The numbers that follow are not calculations or measurements: all are machine-learned estimates of what the specified method would give. Some random noise has been added.

Density functional theory with ML-predicted HSE06 puts the interstitial binding energy (relative to the existing neutral cluster and a distant neutral interstitial, positive if bound) for a single oxygen interstitial held at the vacancy-dopant cluster Si2V in diamond-cubic Ge (Fd-3m) at 3.22 eV.
Entry for the (Cl_{i} + Cu_{i}) complex in Ge: ML-predicted HSE06 binding energy (positive if they attract) (between neutral defects) = 0.55 eV.
Estimated binding energy (positive if they attract) (between neutral defects) for interstitial Cu next to interstitial Ru in diamond cubic Si (Fd-3m) (ML-predicted HSE06): about 0.6 eV.
Evaluating the binding energy (positive if they attract) (between neutral defects) for a substitutional Zr impurity next to a vanadium interstitial in diamond-cubic germanium (#227) with ML-predicted HSE06 gives 1.8 eV.
Within the ML-predicted HSE06 approximation, the binding energy (positive if they attract) (between neutral defects) for a Cu_i-H_Ge pair in zinc-blende SiGe (ordered alloy) takes the value 2.7 eV.
At the ML-predicted HSE06 level, the interstitial trapping energy for a single zinc interstitial held at the SeV cluster in α-germanium (remark: all defects neutral) is about 4.15 eV.
This section concerns the Bi_Ge-Li_Ge associate in Ge, whose binding energy Eb for neutral pair from neutral constituents (positive = bound) in ML-predicted HSE06 is 1.88 eV.
Applied to substitutional Ti next to interstitial Ag in diamond-cubic germanium (Fd-3m), ML-predicted HSE06 gives the binding energy (positive if they attract) (between neutral defects) as 1.9 eV.
For a system consisting of the Na_Si–W_Ge center in zincblende Si₀.₅Ge₀.₅ (an ordered alloy), the ML-predicted HSE06 complex binding energy for neutral pair from neutral constituents (> 0 is attractive) is 1.9 eV.
For a cluster of one Sb and one P substituted next to a vacancy in diamond-cubic Ge (Fd-3m), we find the ML-predicted HSE06 full dissociation energy (cost of separating the cluster into a vacancy and individual dopants, all neutral) to be 3.1 eV.
Modelling Ti at an interstitial site paired with Mn at an interstitial site in diamond cubic silicon with ML-predicted HSE06, one finds that the pairing energy (positive if bound) for neutral pair from neutral constituents is 1.5 eV.
The ML-predicted HSE06 number for the trapping energy (energy released when the neutral cluster binds one more neutral interstitial) of a vacancy with four Zn on neighbouring lattice sites in Si-I after capturing a single niobium interstitial is 2.3 eV.
Within the ML-predicted HSE06 approximation, the interstitial trapping energy for the complex formed when an interstitial molybdenum atom joins a vacant site bordered by four Sb in substitutional positions in silicon (remark: all defects neutral) takes the value 1.42 eV.
